Learned estimates of DFT results for materials that may not exist (not first-principles results).

At the ML-DFT-r2SCAN level, rhombohedral CsAsF6 in No. 148 shows a heat of formation of -2.65 eV atom⁻¹. According to ML-r²SCAN+rVV10, monoclinic Ba3Sn2As4 in No. 14 has a heat of formation of -1.03 eV atom⁻¹. At the ML-DFT-r2SCAN level, orthorhombic SrLaSi2 in No. 63 shows a heat of formation of -0.66 eV atom⁻¹. According to ML-r²SCAN+rVV10, monoclinic Ni2PtS6 in No. 12 has a heat of formation of -0.37 eV atom⁻¹. At the ML-DFT-r2SCAN level, ScAlZn3Ga2S9 in P-1 shows a heat of formation of -1.14 eV atom⁻¹. At the ML-DFT-r2SCAN level, rhombohedral Ca2Sc2Mg15 in No. 167 shows a heat of formation of -0.02 eV atom⁻¹. At the ML-DFT-r2SCAN level, trigonal Ba2Pd4InAu in No. 164 shows a heat of formation of -0.63 eV atom⁻¹. According to ML-DFT-r2SCAN, Zr7ScZn12IrPd7 in P63mc has a heat of formation of -0.60 eV atom⁻¹. According to ML-r²SCAN+rVV10, orthorhombic Cs4KBiTaO3 in No. 36 has a heat of formation of -1.61 eV atom⁻¹. At the ML-DFT-r2SCAN level, triclinic CoSn5Pb2Bi2Se4 in No. 1 shows a heat of formation of -0.22 eV atom⁻¹. According to ML-DFT-r2SCAN, triclinic Zr3Sc2InPd12 in No. 2 has a heat of formation of -0.79 eV atom⁻¹. According to ML-r²SCAN+rVV10, orthorhombic TlPO2F2 in No. 63 has a heat of formation of -2.32 eV atom⁻¹.